Compound; Symmetry; Theory; Wavelength of the reflectance dip [nm]
Ru₃Ir₃Cr₂Ca₂; #164; ML-DFT (r2SCAN); 522
IrCoTiSc; #216; ML-DFT (r2SCAN); 551
Ho7Nb2Cu7Se7S5; I4/mmm; ML-r²SCAN+rVV10; 498
Ga₂AuHf₆; #148; ML-DFT (r2SCAN); 555
Co₅MnS₈; #216; ML-DFT (r2SCAN); 508
Y2PtGa8; P4/mmm; ML-DFT (r2SCAN); 646
Ba₅Cu₁₀Ge₄Sb₆Au₅; #164; ML-DFT (r2SCAN); 561
InZnGa₂; #123; ML-DFT (r2SCAN); 610
Cu₃Zr₃Mg₄Y₂; #123; ML-DFT (r2SCAN); 468
MgRhMo; #44; ML-DFT (r2SCAN); 547
Au₄Mg₂CaBa; #166; ML-DFT (r2SCAN); 490
Ni2Cr; I4/mmm; ML-DFT (r2SCAN); 523
Sc₄BSe₃; #12; ML-DFT (r2SCAN); 455
Ir2NiSr8; Cmmm; ML-DFT (r2SCAN); 451
Ni₄Mg₈In; #139; ML-DFT (r2SCAN); 648
Ag₄Al₁₄ScYSr₄; #166; ML-DFT (r2SCAN); 543